# Approximate values from a learned model for real and hypothetical materials (not first-principles results)

When amorphous SiO₂/HfO₂ with a mixed-oxide dipole layer (75% Ce, 25% Y) is calculated with ML-r²SCAN (remark: a learned potential made the glass; this method failed a lab check; the HfO2 is largely crystalline), the ΔV_th is -0.459 V.
When β-BiGaO₃/β-Ga₁.₇₅Al₀.₂₅O₃ grown on β-In₀.₂₅Ga₁.₇₅O₃(2̄01) is calculated with an ML model of a dielectric-dependent hybrid with spin–orbit coupling (remark: this method failed a lab check), the conduction-band edge of β-Al₀.₂₅Ga₁.₇₅O₃ above that of β-BiGaO₃ is 0.46 eV.
When Ti₂₃PtO₄₈ (No. 8) is calculated with ML-r2SCAN+U, the rigidity modulus is 70 GPa.
We ran ML-r²SCAN on Rb₃Mg₂F₇ (001) (No. 139) and found that its γ_surf is 0.19 J/m2.